{"compound": "MnTaWO₆", "space_group": "P4₂nm", "system": "T/K = 300", "method": "ML-r2SCAN+U", "monoisotopic lattice thermal conductivity [W/m·K]": 6}
{"compound": "RaIn₂F₈", "space_group": "C2/m", "system": "T/K = 300", "method": "ML-DFT-r2SCAN", "monoisotopic lattice thermal conductivity [W/m·K]": 2.5}
{"compound": "Li₂C₃", "space_group": "C2/m", "method": "ML-DFT-r2SCAN", "directionally averaged lattice thermal conductivity κl at 300 K for a monoisotopic composition (Peierls–Boltzmann equation, r2SCAN) [W/m·K]": 15}
{"compound": "CaNi₂Cl₆", "space_group": "R3m", "system": "temperature: 300", "method": "ML-r2SCAN+rVV10", "directionally averaged lattice thermal conductivity κl at 300 K for a monoisotopic composition (Peierls–Boltzmann equation, r2SCAN) [W/m·K]": 2.9}
{"compound": "IGe₂Si₄As", "space_group": "Pmm2", "system": "temperature: 300", "method": "ML-DFT-r2SCAN", "directionally averaged lattice thermal conductivity κl at 300 K for a monoisotopic composition (Peierls–Boltzmann equation, r2SCAN) [W/m·K]": 13}
{"compound": "CuFeS2", "space_group": "I-42d", "method": "ML-DFT-r2SCAN", "directionally averaged lattice thermal conductivity κl at 300 K for a monoisotopic composition (Peierls–Boltzmann equation, r2SCAN) [W/m·K]": 11}
{"compound": "La₆Sc₃Ga₃Fe₃Se₇S₁₄", "space_group": "P1", "system": "T/K = 300", "method": "ML-DFT-r2SCAN", "monoisotopic lattice thermal conductivity [W/m·K]": 1.0}
{"compound": "BaLa₂ZnO₅", "space_group": "I4/mcm", "method": "ML-r2SCAN+rVV10", "directionally averaged lattice thermal conductivity κl at 300 K for a monoisotopic composition (Peierls–Boltzmann equation, r2SCAN) [W/m·K]": 2.8}
{"compound": "hexagonal perovskite Ba₅Ta₄O₁₅", "system": "T/K = 300", "method": "ML-DFT-r2SCAN", "monoisotopic lattice thermal conductivity [W/m·K]": 3}
{"compound": "MgBe₃Zn₂Cd₂Te₈", "space_group": "Cm", "method": "ML-r2SCAN+rVV10", "directionally averaged lattice thermal conductivity κl at 300 K for a monoisotopic composition (Peierls–Boltzmann equation, r2SCAN) [W/m·K]": 6}
{"compound": "K2IrN2", "space_group": "P-3m1", "system": "at 300 K", "method": "ML-DFT-r2SCAN", "monoisotopic lattice thermal conductivity [W/m·K]": 5}
{"compound": "LaMgGeH", "space_group": "P3m1", "method": "ML-r2SCAN+rVV10", "directionally averaged lattice thermal conductivity κl at 300 K for a monoisotopic composition (Peierls–Boltzmann equation, r2SCAN) [W/m·K]": 8}
{"compound": "Nb₄Ir₅Sb₅", "space_group": "I4̄", "system": "T/K = 300", "method": "ML-DFT-r2SCAN", "monoisotopic lattice thermal conductivity [W/m·K]": 13}
{"compound": "Ta2BeCuF16", "space_group": "P3m1", "system": "at 300 K", "method": "ML-DFT-r2SCAN", "monoisotopic lattice thermal conductivity [W/m·K]": 1.2}
{"compound": "Hg₂GeTe₄", "space_group": "P2/c", "method": "ML-r2SCAN+rVV10", "directionally averaged lattice thermal conductivity κl at 300 K for a monoisotopic composition (Peierls–Boltzmann equation, r2SCAN) [W/m·K]": 0.6}
{"compound": "La₃Ga₂AlO₉", "space_group": "P3̄m1", "method": "ML-DFT-r2SCAN", "directionally averaged lattice thermal conductivity κl at 300 K for a monoisotopic composition (Peierls–Boltzmann equation, r2SCAN) [W/m·K]": 6}